# ML estimates for known or invented materials

Pd5Te3 (P-6m2); ML-r2SCAN+rVV10; E_f -0.26 eV per atom
CsKCdSi (P1); ML-DFT-r2SCAN; E_f -0.09 eV per atom
Sr3Rh2Ge7 (Cmmm); ML-DFT-r2SCAN; E_f -0.53 eV per atom
C16H12CoO6 (Cm); ML-r2SCAN+rVV10; E_f -0.34 eV per atom